formula, symmetry, functional, remark, predicted electronic band gap [eV]
Ag2BeSiS4, I-42m, ML-HSE, -, 2.73
Rb2Li2CuICl4, Cmcm, ML-HSE, -, 4.14
Mg3SbAs, "P3m1, trigonal", ML-HSE, -, 0.97
KNa3Mn3SbF12, "R-3m, rhombohedral", ML-HSE, -, 3.87
CuGe23O48, "C2, monoclinic", ML-HSE, -, 2.24
GePtI2Br2, P-1, ML-HSE, -, 2.13
O3Cl, "Cmc2_1, orthorhombic", ML-HSE06+D3, -, 3.80
MgMn3O7, "R-3, rhombohedral", ML-HSE, -, 3.55
Fe2Bi3Sb3O12, "P2_1/c, monoclinic", ML-HSE, -, 2.71
Cu2NiMn2Ga6, "C2/m, monoclinic", ML-HSE, -, 0.00
C26H22N4O10Zn2, "P-1, triclinic", ML-HSE, -, 3.96
SrRuPdAs2, "I-4m2, tetragonal", ML-HSE, -, 0.00
AgZnInTe3, Cc, ML-HSE, -, 1.21
VB3As2O12, Cmc21, ML-HSE, -, 3.34
Hg2As3P, "P2_12_12_1, orthorhombic", ML-HSE, -, 0.75
Sr3Ho2O6, "P2_1/c, monoclinic", ML-HSE, 4f levels left out, 5.01
Ni3Ga2Sn, "P-3m1, trigonal", ML-HSE, -, 0.00
C8H6CdF2As4, "Cmcm, orthorhombic", ML-HSE, -, 2.23
Pu2Sc2Tl3InTe2S6, P2/m, ML-G0W0 with spin-orbit coupling, -, 1.11
AgNiCoO4, "Pbcm, orthorhombic", ML-HSE, -, 1.79
Mo7(TaF6)F42, Immm, ML-HSE06+D3, -, 0.86
Ga2Ge2O7, "C2/c, monoclinic", ML-HSE, -, 4.76
La2Co2Ge, C2/c, ML-HSE, -, 0.00
KRbGaSi2, "P2, monoclinic", ML-DD-RSH-CAM, -, 1.23